{"compound": "amorphous Al46Si32La22 oxide", "method": "ML-HSE06", "remark": "a learned potential made the glass", "estimated band gap including tail states [eV]": 5.56}